Task: estimate the ML-DFT-r2SCAN result for ScHfPIn (R3m, rhombohedral).
Answer: highest plasma frequency ω_p in any direction 3.91 eV

Task: estimate the ML-r2SCAN+rVV10 result for La2UTc2 (P4/mbm).
Answer: highest plasma frequency ω_p in any direction 3.48 eV

Task: estimate the ML-r2SCAN+rVV10 result for RbPtUSe3 (Cmcm, orthorhombic).
Answer: highest plasma frequency ω_p in any direction 2.73 eV

Q: What does ML-DFT-r2SCAN give for GaAl3B5 (Ccce)?
A: The highest plasma frequency ω_p in any direction is 7.29 eV.

Q: What does ML-DFT-r2SCAN give for Ti3NbFeRh (P4/nmm)?
A: The highest plasma frequency ω_p in any direction is 4.65 eV.

Task: estimate the ML-DFT-r2SCAN result for KBa4Ni10Hg2As10 (Pm).
Answer: highest plasma frequency ω_p in any direction 3.69 eV

Task: estimate the ML-DFT-r2SCAN result for Cr2Ni6Fe (C2/m, monoclinic).
Answer: highest plasma frequency ω_p in any direction 2.73 eV

Task: estimate the ML-DFT-r2SCAN result for Hf3Al2Zn6Ag3Rh (I4mm).
Answer: highest plasma frequency ω_p in any direction 4.18 eV

Task: estimate the ML-DFT-r2SCAN result for Co2Rh3Pt3 (Pmmm).
Answer: highest plasma frequency ω_p in any direction 6.32 eV

Task: estimate the ML-DFT-r2SCAN result for Y3HfN4 (Cmmm, orthorhombic).
Answer: highest plasma frequency ω_p in any direction 4.99 eV

Q: What does ML-DFT-r2SCAN give for Ca2GaBi (R3, rhombohedral)?
A: The highest plasma frequency ω_p in any direction is 0.96 eV.

Task: estimate the ML-DFT-r2SCAN result for Sr2LaRh (P4/nmm, tetragonal).
Answer: highest plasma frequency ω_p in any direction 2.66 eV

Task: estimate the ML-DFT-r2SCAN result for ScMn2Ni5 (Immm).
Answer: highest plasma frequency ω_p in any direction 3.95 eV

Task: estimate the ML-DFT-r2SCAN result for LaAg5In2 (P1, triclinic).
Answer: highest plasma frequency ω_p in any direction 4.42 eV

Q: What does ML-r2SCAN+U give for Sr2La3CuFe4Ta15 (R-3m)?
A: The highest plasma frequency ω_p in any direction is 2.58 eV.

Task: estimate the ML-DFT-r2SCAN result for La3RhIr2In3 (R-3m).
Answer: highest plasma frequency ω_p in any direction 3.62 eV